{"formula": "amorphous Al50Sc38As12 oxide", "xc": "ML-DFT (r2SCAN)", "remark": "a learned potential made the glass", "energy of formation (E_form) [eV per atom]": -3.18}
{"formula": "melt-quenched amorphous tantalum scandium silicon oxynitride (Ta₀.₅₅Sc₀.₂₄Si₀.₂₁O₁.₀₇₇N₀.₇₁₈)", "xc": "ML-DFT (r2SCAN)", "remark": "a learned potential made the glass", "energy of formation (E_form) [eV per atom]": -2.25}
{"formula": "amorphous Si96Sc4 oxynitride with 23% N", "xc": "ML-DFT (r2SCAN)", "remark": "a learned potential made the glass", "energy of formation (E_form) [eV per atom]": -2.42}
{"formula": "amorphous Si86La14 oxide", "xc": "ML-DFT (r2SCAN)", "remark": "a learned potential made the glass", "energy of formation (E_form) [eV per atom]": -3.03}
{"formula": "amorphous As86Ta8Mg6 oxynitride with 34% N", "xc": "ML-DFT (r2SCAN)", "remark": "a learned potential made the glass", "energy of formation (E_form) [eV per atom]": -1.42}
{"formula": "melt-quenched amorphous gallium magnesium oxynitride (Ga₀.₆₈Mg₀.₃₂O₀.₇₅₆N₀.₃₈₉)", "xc": "ML-DFT (r2SCAN)", "remark": "a learned potential made the glass", "energy of formation (E_form) [eV per atom]": -1.81}
{"formula": "melt-quenched amorphous magnesium silicon oxynitride (Mg₀.₅₉Si₀.₄₁O₁.₁₈₉N₀.₁₄₇)", "xc": "ML-DFT (r2SCAN)", "remark": "a learned potential made the glass", "energy of formation (E_form) [eV per atom]": -2.70}
{"formula": "melt-quenched amorphous silicon magnesium lanthanum oxynitride (Si₀.₄₉Mg₀.₃₇La₀.₁₄O₁.₃₈N₀.₁₂)", "xc": "ML-DFT (r2SCAN)", "remark": "a learned potential made the glass", "energy of formation (E_form) [eV per atom]": -2.89}
{"formula": "melt-quenched amorphous silicon strontium yttrium oxynitride (Si₀.₆₈Sr₀.₁₇Y₀.₁₅O₀.₉₅₂N₀.₅₃₅)", "xc": "ML-DFT (r2SCAN)", "remark": "a learned potential made the glass", "energy of formation (E_form) [eV per atom]": -2.41}
{"formula": "melt-quenched amorphous Si₀.₅₈Al₀.₃₄Sc₀.₀₈O₁.₇₉", "xc": "ML-DFT (r2SCAN)", "remark": "a learned potential made the glass", "energy of formation (E_form) [eV per atom]": -3.02}
{"formula": "amorphous Al40Mg23Sr20Si17 oxide", "xc": "ML-DFT (r2SCAN)", "remark": "a learned potential made the glass", "energy of formation (E_form) [eV per atom]": -3.10}
{"formula": "melt-quenched amorphous Ge₀.₅₃Se₀.₃₆As₀.₁₁", "xc": "ML-r²SCAN+D3", "remark": "a learned potential made the glass", "energy of formation (E_form) [eV per atom]": -0.04}
{"formula": "melt-quenched amorphous Se₀.₄₇As₀.₂₉Sb₀.₁₄Si₀.₁", "xc": "ML-r²SCAN+D3", "remark": "a learned potential made the glass", "energy of formation (E_form) [eV per atom]": -0.13}
{"formula": "melt-quenched amorphous Te₀.₅Ge₀.₃₃As₀.₁₇", "xc": "ML-r²SCAN+D3", "remark": "a learned potential made the glass", "energy of formation (E_form) [eV per atom]": 0.08}
{"formula": "melt-quenched amorphous silicon tantalum aluminum oxynitride (Si₀.₅₁Ta₀.₃₂Al₀.₁₇O₁.₅₈₇N₀.₃₂₅)", "xc": "ML-DFT (r2SCAN)", "remark": "a learned potential made the glass", "energy of formation (E_form) [eV per atom]": -2.57}
{"formula": "melt-quenched amorphous Si₀.₅₈Mg₀.₂₄Ta₀.₁₃Y₀.₀₅O₁.₈", "xc": "ML-DFT (r2SCAN)", "remark": "a learned potential made the glass", "energy of formation (E_form) [eV per atom]": -2.97}
{"formula": "melt-quenched amorphous Si₀.₅₄Al₀.₂₆Sr₀.₂O₁.₆₇", "xc": "ML-DFT (r2SCAN)", "remark": "a learned potential made the glass", "energy of formation (E_form) [eV per atom]": -3.09}
{"formula": "amorphous Ga13Ge19Se58S10", "xc": "ML-r²SCAN+D3", "remark": "a learned potential made the glass", "energy of formation (E_form) [eV per atom]": -0.30}
{"formula": "melt-quenched amorphous Ge₀.₄₄Te₀.₃₄Sb₀.₁₇Se₀.₀₅", "xc": "ML-r²SCAN+D3", "remark": "a learned potential made the glass", "energy of formation (E_form) [eV per atom]": 0.05}
{"formula": "amorphous As11Ge9S80", "xc": "ML-r²SCAN+D3", "remark": "a learned potential made the glass", "energy of formation (E_form) [eV per atom]": -0.05}
{"formula": "amorphous Mg54Si36Ti6Y4 oxide", "xc": "ML-DFT (r2SCAN)", "remark": "a learned potential made the glass", "energy of formation (E_form) [eV per atom]": -2.99}
{"formula": "melt-quenched amorphous Si₀.₆₃Al₀.₂₇Y₀.₁O₁.₈₁", "xc": "ML-DFT (r2SCAN)", "remark": "a learned potential made the glass", "energy of formation (E_form) [eV per atom]": -3.05}
{"formula": "amorphous Si14Ga8Te61Se17", "xc": "ML-r²SCAN+D3", "remark": "a learned potential made the glass", "energy of formation (E_form) [eV per atom]": -0.10}
{"formula": "amorphous Cs25Te22As5Se32S16", "xc": "ML-r²SCAN+D3", "remark": "a learned potential made the glass", "energy of formation (E_form) [eV per atom]": -0.46}
{"formula": "amorphous As13Si26Te49Se12", "xc": "ML-r²SCAN+D3", "remark": "a learned potential made the glass", "energy of formation (E_form) [eV per atom]": -0.01}
{"formula": "amorphous Ge48Sc37Sr15 oxide", "xc": "ML-DFT (r2SCAN)", "remark": "a learned potential made the glass", "energy of formation (E_form) [eV per atom]": -2.81}
{"formula": "amorphous Ga14S49Sb37", "xc": "ML-r²SCAN+D3", "remark": "a learned potential made the glass", "energy of formation (E_form) [eV per atom]": -0.31}
{"formula": "melt-quenched amorphous Te₀.₃₉Se₀.₃₅Sb₀.₂₁Ga₀.₀₅", "xc": "ML-r²SCAN+D3", "remark": "a learned potential made the glass", "energy of formation (E_form) [eV per atom]": -0.09}
{"formula": "amorphous Si55Ta45 oxynitride with 7% N", "xc": "ML-DFT (r2SCAN)", "remark": "a learned potential made the glass", "energy of formation (E_form) [eV per atom]": -2.76}
{"formula": "melt-quenched amorphous tantalum silicon titanium oxynitride (Ta₀.₅₅Si₀.₃₄Ti₀.₁₁O₁.₅₄₄N₀.₄₈₇)", "xc": "ML-DFT (r2SCAN)", "remark": "a learned potential made the glass", "energy of formation (E_form) [eV per atom]": -2.41}
{"formula": "melt-quenched amorphous Si₀.₆₈Ta₀.₂₅Sc₀.₀₇O₂.₀₉", "xc": "ML-DFT (r2SCAN)", "remark": "a learned potential made the glass", "energy of formation (E_form) [eV per atom]": -2.97}
{"formula": "melt-quenched amorphous silicon lanthanum oxynitride (Si₀.₇₃La₀.₂₇O₁.₆₅N₀.₁₄₃)", "xc": "ML-DFT (r2SCAN)", "remark": "a learned potential made the glass", "energy of formation (E_form) [eV per atom]": -2.96}